ML estimates for real and hypothetical materials

When a-Ta-Ga-Bi-O (cation ratio Ta:Ga:Bi = 75:21:4) is calculated with ML-r2SCAN with HSE06's shift (remark: a learned potential made the glass; this method failed a lab check), the estimated optical band gap (Tauc) is 4.68 eV.